{"formula": "amorphous As49Sr34La17 oxynitride with 33% N", "xc": "an ML model of a learned potential", "density [g/cm³]": 4.66}
{"formula": "32.8Ta2O5-23.4Al2O3-43.8GeO2 glass (mol%)", "xc": "an ML model of a learned potential", "density [g/cm³]": 4.94}
{"formula": "amorphous Si24Te76", "xc": "an ML model of a learned potential", "density [g/cm³]": 4.63}
{"formula": "Sb22Si8Se56Te14 glass", "xc": "an ML model of a learned potential", "density [g/cm³]": 4.76}
{"formula": "76.3SiO2-15.6Al2O3-8.1TiO2 glass (mol%)", "xc": "an ML model of a learned potential", "density [g/cm³]": 2.33}
{"formula": "Al0.83Y0.17O1.128N0.248 glass", "xc": "an ML model of a learned potential", "density [g/cm³]": 3.44}
{"formula": "As35Ge16Ga9Te31Se9 glass", "xc": "an ML model of a learned potential", "density [g/cm³]": 5.00}
{"formula": "Ge21Si7Te72 glass", "xc": "an ML model of a learned potential", "density [g/cm³]": 5.10}
{"formula": "Ge32Ga4Si18Te46 glass", "xc": "an ML model of a learned potential", "density [g/cm³]": 4.80}
{"formula": "64.9SiO2-29.7Y2O3-5.4Al2O3 glass (mol%)", "xc": "an ML model of a learned potential", "density [g/cm³]": 3.70}
{"formula": "Ta0.56Si0.44O1.14N0.76 glass", "xc": "an ML model of a learned potential", "density [g/cm³]": 5.68}
{"formula": "amorphous As62Ca25Ta13 oxide", "xc": "an ML model of a learned potential", "density [g/cm³]": 4.29}